Provenance: each value below was estimated by a machine-learned model emulating the named method, and none was calculated or measured. Some random noise has been added.

Turning to B on Si's site next to interstitial Zr in diamond cubic Si (Fd-3m), the surrogate HSE06 association energy for neutral defects (energy released on pairing) amounts to 1.5 eV.
Turning to the As–Bi complex (As_C–Bi_C) in zinc-blende carborundum, the surrogate HSE06 Eb (neutral defects, positive if bound) amounts to about 0.4 eV.
With the surrogate r2SCAN functional, the interface segregation energy (referenced to the dopant inside the semiconductor, negative if the best interface site attracts it) for Ir2Si on Si(111) with Mg on the Si sublattice at the interface (remark: an idealized interface) works out to about -2.58 eV.
The short answer is that the surrogate r2SCAN interfacial work of separation for an interface holding 8.0 atoms/nm² of F between Sn(100) and VN(001) (remark: not checked against measurements) is about 0.7 J m⁻².
The surrogate r²SCAN+rVV10 prediction for the separation energy per unit area (after relaxation, impurity kept on the side that minimizes the energy) of Ir(001) deposited over a sheet density of 1.2e15 H atoms per cm² on β-gallia-structured Al2O3(100) (remark: this method failed a lab check: a work of adhesion's change between two substrates) is about 0.7 J m⁻².
The surrogate HSE06 data give the binding energy (positive if they attract) (between neutral defects) for a bromine substitutional next to a chlorine interstitial defect in germanium as 2.3 eV.
Density functional theory with surrogate r2SCAN puts the best-site segregation energy (interface minus semiconductor interior) for a substitutional Ge atom at the Si(111) face beneath a layer of Ti3Ga (remark: an idealized interface) at -0.3 eV.
Surrogate r2SCAN puts the solute segregation energy (energy with the dopant at its preferred interface site less that with it in the semiconductor) for the Tl/Ge(110) heterointerface hosting B on the Ge sublattice (remark: an idealized interface) at 0.0 eV.
Modelling the niobium-palladium pair (Nb$_{i}$–Pd$_{i}$) in Si with surrogate HSE06, one finds that the E$_b$ (neutral defects, energy cost of separating the pair) is about 1.3 eV.
Going by surrogate HSE06, the binding energy (energy cost of separating the pair) for neutral pair from neutral constituents for the N_O–F_i center in hexagonal lanthanum(III) oxide should be 0.72 eV.
The entry for Rh(111) bonded to LaPO4(010) with 8.1 atoms of S per square nanometre in between (remark: not checked against measurements) records the surrogate r2SCAN work of separation after relaxation as 0.0 J m⁻².
Within the surrogate HSE06 approximation, the incremental binding energy (separate cluster and interstitial minus the combined complex, all neutral) for the Mn interstitial attached to a vacancy decorated with three In on adjacent substitutional sites in Si takes the value about 1.75 eV.
If you need the binding energy (positive if they attract) (between neutral defects) for Be on Si's site next to interstitial Zr in zinc-blende SiGe (F-43m, an ordered alloy), surrogate HSE06 gives 2.3 eV.
System: an interstitial Zr atom at the interface between Li and Ge(110) (remark: an idealized interface); functional: surrogate r2SCAN; dopant segregation energy (best interface site relative to the semiconductor interior, negative if the interface is preferred): -2.1 eV.
In this work, the binding energy (positive if they attract) (between neutral defects) for the Ca–H complex (Ca(Ge)–H(i)) in zinc-blende Si0.5Ge0.5 (F-43m, ordered alloy phase) at the surrogate HSE06 level is 2.20 eV.
